Estimated by a model fitted to DFT

Within ML-estimated HSE, the Nb-Cu pair (Nb_Hf–Cu_i) in m-HfO2 (remark: shallow levels aren't counted) is found to have a (+/0) donor level above the valence band of 4.09 eV.